This document contains no calculations or measurements, only machine-learned estimates of what each named method would give. Some random noise has been added.

Result for the Ta(110)/MgAl2O4(001) interface with 1/3 ML of N (remark: not checked against measurements), estimated r²SCAN level, relaxed adhesion energy (work per area to split the interface, minimized over which surface keeps the impurity): 0.4 J/m2.
System: Ag(111) on TaN-terminated Ta2N(-12-11) with 5.9 atoms of N per square nanometre between them (remark: this method has passed no lab check, and failed one on pairs that react); functional: estimated r2SCAN+rVV10; relaxed separation work: 1.5 J/m2.
System: the interface between CuAu(101) and C54-type TiSi2(111) containing C impurities at 3.0e14 cm⁻² (remark: this method has passed no lab check, and failed one on pairs that react); functional: estimated r2SCAN+rVV10; work of adhesion (energy per area to part the interface into relaxed surfaces, leaving the impurity where the energy is lower): about 2.2 J/m2.
We consider the Sn(100)/Mo2N(100) interface with F at a coverage of 2/3 ML (remark: not checked against measurements), for which the estimated r²SCAN work of separation (relaxed separated slabs minus the joined interface, per unit area, with the impurity on its preferred side) is 0.4 J/m2.
Based on estimated r²SCAN, the relaxed work of separation (cost per unit area of detaching the film, with the impurity on the more favourable face) for TiO2-terminated BaTiO3(001) covered first with Mn at an areal density of 6.3 nm^-2 and then with Ir(001) (remark: not checked against measurements) is estimated at 2.32 J/m2.
This section concerns the In(101)-on-LiF(110) interface carrying 4.5 Mg atoms per square nanometre (remark: not checked against measurements), whose impurity-modified work of separation in estimated r²SCAN is about 0.7 J/m2.
Result for Ni(111) on rutile-type TiO2(101) with Zr at an areal density of 8.0 nm^-2 where the two meet (remark: not checked against measurements), estimated r²SCAN level, interfacial work of separation: 3.1 J/m2.
Next is the W(110)-on-Hf-terminated SrHfO3(101) interface carrying P impurities at 1.5e14 cm⁻² (remark: this method failed a lab check: a work of adhesion's change between two substrates), where estimated r2SCAN+rVV10 puts the interfacial work of separation at 1.5 J/m2.
Q: What is the estimated r²SCAN separation energy per unit area (after relaxation, impurity kept on the side that minimizes the energy) for W(110)/LaPO4(010) with 9.3e14 Cl atoms per square centimetre between film and substrate (remark: not checked against measurements)? A: 0.02 J/m2.
Method: estimated r2SCAN+rVV10; property: work of separation (relaxed separated slabs minus the joined interface, per unit area, with the impurity on its preferred side); structure: the Bi(0001)-on-Sc-terminated ScB2(0001) interface carrying 9.0e14 atoms/cm² of S (remark: this method has passed no lab check, and failed one on pairs that react); value: 0.51 J/m2.
Evaluating the film-substrate work of separation (including relaxation, with the impurity remaining on the surface where it is more stable) for CoAl(110) in contact with TiC(001) across an interface containing 1.2e15 B atoms per square centimetre (remark: this method has passed no lab check, and failed one on pairs that react) with estimated r2SCAN+rVV10 gives 3.81 J/m2.
Based on estimated r²SCAN, the relaxed separation work for an interface holding F at 1/3 monolayer coverage between Ag(111) and SnO2(100) (remark: not checked against measurements) is estimated at 1.4 J/m2.
The short answer is that the estimated r²SCAN impurity-modified work of separation for Ag(001) deposited over 4.0e14 C atoms per square centimetre on TiN(110) (remark: not checked against measurements) is about 1.81 J/m2.
For Hf(0001) on polar orthorhombic hafnia-type ZrO2(210) with Mg at an areal density of 6.0 nm^-2 between them (remark: this method failed a lab check: a work of adhesion's change between two substrates), we find the estimated r2SCAN+rVV10 relaxed adhesion energy (work per area to split the interface, minimized over which surface keeps the impurity) to be 1.82 J/m2.
The estimated r2SCAN+rVV10 relaxed separation energy per unit area for a film of Cr(110) on Ta2C(0001) with Ti at 0.62 monolayer coverage at the interface (remark: this method has passed no lab check, and failed one on pairs that react) is 4.24 J/m2.
Within estimated r2SCAN+rVV10, the impurity-modified work of separation for Al(111) in contact with B-terminated TaB2(0001) across an interface containing N at a coverage of 1/3 ML (remark: this method has passed no lab check, and failed one on pairs that react) comes to 1.5 J/m2.
With exchange and correlation described by estimated r²SCAN, the impurity-modified work of separation for Mo(110) on NbB(111) with 8.7 atoms of H per square nanometre trapped beneath the film (remark: not checked against measurements) is about 3.2 J/m2.
Estimated r²SCAN | a layer of CuPd(110) on a substrate of PtCoO2(11-20) with N at a dose of 8.7e14 cm^-2 sandwiched between them (remark: not checked against measurements) | work of separation | about 0.61 J/m2
